Surrogate-model predictions

At the surrogate r2SCAN+rVV10 level, Pnma ZrGe(010) on I4/mmm Pt2Si(101) shows a work of separation of 2.9 J m⁻². According to surrogate r2SCAN+rVV10, YPt2(110) on top of trigonal Si3N4(10-10) (remark: this method failed a lab check: work of separation) has a work of separation of 3.4 J m⁻². According to surrogate r2SCAN+rVV10, FeNi(001) on top of ScSi(111) has a work of separation of 3.1 J m⁻². According to surrogate r2SCAN+rVV10, GdSb(100) on top of CaBr2(100) (remark: this method failed a lab check: work of separation) has a work of separation of 0.6 J m⁻². At the surrogate r2SCAN+rVV10 level, NdS(100) on top of TaN(11-20) [P-6m2] shows a work of separation of 2.1 J m⁻². At the surrogate r2SCAN+rVV10 level, NiO(100) on top of CuRhO2(01-12) shows a work of separation of 2.3 J m⁻². At the surrogate r2SCAN+rVV10 level, Nb3B2(100) on top of Fe2B(101) shows a work of separation of 4.4 J m⁻². At the surrogate r2SCAN+rVV10 level, R-3m SrCN2(01-12) on I4/mmm Bi2O2Se(103) shows a work of separation of 0.7 J m⁻². According to surrogate r2SCAN+rVV10, HfB2(10-11) on top of Bi(0001) has a work of separation of 1 J m⁻². According to surrogate r2SCAN+rVV10, Hf3Si2(110) on top of LaSn3(100) has a work of separation of 3 J m⁻². According to surrogate r2SCAN+rVV10, R-3m PtCoO2(0001) on I-42d CuGaSe2(103) (remark: this method failed a lab check: work of separation) has a work of separation of 3.3 J m⁻². At the surrogate r2SCAN+rVV10 level, Ti9Se2(010) on top of Tc(0001) shows a work of separation of 3.3 J m⁻². According to surrogate r2SCAN+rVV10, Tl(10-11) on top of TlBiTe2(01-12) (remark: this method failed a lab check: work of separation) has a work of separation of 0.6 J m⁻². According to surrogate r2SCAN+rVV10, P63/mmc ZrNi3(10-11) on R-3m CaCN2(11-20) (remark: this method failed a lab check: work of separation) has a work of separation of 1.3 J m⁻². According to surrogate r2SCAN+rVV10, NbP(101) on top of CaCrO4(110) (remark: this method failed a lab check: work of separation) has a work of separation of 1.1 J m⁻². At the surrogate r2SCAN+rVV10 level, LaRh2(111) on top of HfIr3(100) shows a work of separation of 3.9 J m⁻². According to surrogate r2SCAN+rVV10, MoN(11-20) on top of SnWO4(010) (remark: this method failed a lab check: work of separation) has a work of separation of 1.3 J m⁻². At the surrogate r2SCAN+rVV10 level, Ru(0001) on CuAl2-structured W2B(101) (remark: this method has passed no lab check, and failed one on pairs that react) shows a work of separation of 5.5 J m⁻². According to surrogate r2SCAN+rVV10, Al(100) on top of NiTe2(0001) has a work of separation of 0.9 J m⁻². According to surrogate r2SCAN+rVV10, P-3m1 Co2AlSi2(11-20) on P-4m2 Ga2AsP(100) [zincblende (110)] (remark: this method failed a lab check: work of separation) has a work of separation of 1.9 J m⁻². At the surrogate r2SCAN+rVV10 level, Ag(100) on top of Cu2CdGeTe4(001) (remark: this method failed a lab check: work of separation) shows a work of separation of 1 J m⁻². According to surrogate r2SCAN+rVV10, NiSi2(110) on top of AgCl(100) (remark: this method failed a lab check: work of separation) has a work of separation of 0.9 J m⁻². At the surrogate r2SCAN+rVV10 level, Pd4S(110) on top of V2GaC(0001) shows a work of separation of 4.8 J m⁻². At the surrogate r2SCAN+rVV10 level, LaPb3(110) on top of Nb5Ge3(110) shows a work of separation of 2.3 J m⁻². At the surrogate r2SCAN+rVV10 level, Au(111) on Al-ended 211 MAX-structured Ti2AlN(0001) (remark: this method has passed no lab check, and failed one on pairs that react) shows a work of separation of 3.3 J m⁻². According to surrogate r2SCAN+rVV10, Im-3m Li(110) on P63/mmc NiAs(10-11) has a work of separation of 2.2 J m⁻². At the surrogate r2SCAN+rVV10 level, TiH2(112) on top of Hf5Ge3(10-10) shows a work of separation of 3.6 J m⁻². At the surrogate r2SCAN+rVV10 level, Hf(0001) on rutile-structured OsO2(110) (remark: this method has passed no lab check, and failed one on pairs that react) shows a work of separation of 5.2 J m⁻². According to surrogate r2SCAN+rVV10, Al3Sc(111) on paratellurite-structured TeO2(101) (remark: this method failed a lab check: a work of adhesion's change between two substrates) has a work of separation of 2.2 J m⁻². According to surrogate r2SCAN+rVV10, triclinic HfZrO4(001) [baddeleyite (001)] on top of InGaN2(010) [wurtzite (10-10)] has a work of separation of 1.7 J m⁻². According to surrogate r2SCAN+rVV10, Pm-3m YZn(110) on I222 Ag2BaSnSe4(001) (remark: this method failed a lab check: work of separation) has a work of separation of 1.9 J m⁻². According to surrogate r2SCAN+rVV10, NbSi2(0001) on top of Hf(0001) has a work of separation of 4.4 J m⁻².